# Surrogate-model predictions for possibly hypothetical materials

According to ML-r²SCAN, ThCo5As3H (Cmcm) has a magnitude of the spin polarisation of the Fermi-level density of states of 1.1 %.
At the ML-r2SCAN+rVV10 level, BeSb2F12 (C2) shows a vibrational free energy at 200 K of 49.4 meV atom⁻¹.
At the ML-r²SCAN level, Mg12Sn3Te5PtRh3 (C2) shows an electrical resistivity times electron MFP of 53.5 ×10⁻¹⁶ Ω m².
According to ML-r2SCAN+U+rVV10 shifted to the HSE06 gap, Cs2RbMn2Br7 (I4/mmm) has an index of refraction at 589 nm of 1.84.
At the ML-r²SCAN level, Fe6GeAs (P-6m2) shows a spin polarisation at the Fermi level of -35 %.
At the ML-r²SCAN level, CsAgAc2F8 (P2/m) shows an ω_max of 432 cm^-1.
According to ML-r²SCAN, potassium sodium neptunium oxide (K2NaNpO4) (P2/m) has a m*_h,∥c of 11.3 m0.
According to ML-r2SCAN+rVV10 shifted to the HSE06 gap, sodium dysprosium selenide (NaDySe2) (R-3m) (remark: 4f levels left out) has a predicted excess of the optical onset over the energy gap of 0.984 eV.
At the ML-r²SCAN level, La5MgAl3 (P63/mcm) shows a Debye temperature of 227 K.
At the ML-r²SCAN level, the Ca-Au-Cr compound Ca2Au2Cr (C2/m) shows an E_coh with spin-orbit coupling of 3.54 eV atom⁻¹.
At the ML-r²SCAN level, yttrium nickel telluride (Y5Ni2Te) (I4/mcm) shows a reflectance (λ = 633 nm) of 51.2 %.
According to ML-r2SCAN shifted to the HSE06 gap, MgCa2(PO4)2 (R-3m) has a birefringence Δn at 589 nm of 0.0113.